# Approximate values from a learned model for known or invented materials (not first-principles results)

Task: estimate the ML-r2SCAN0 result for Ba<sub>3</sub>Er<sub>2</sub>O<sub>5</sub>I<sub>2</sub> [C2, No. 5].
Answer: high-frequency dielectric constant 3.60

Task: estimate the ML-r2SCAN+rVV10 result for 1L WSe<sub>2</sub> on a Ni(111) electrode.
Answer: unrelaxed interfacial cleavage energy 1.07 J/m²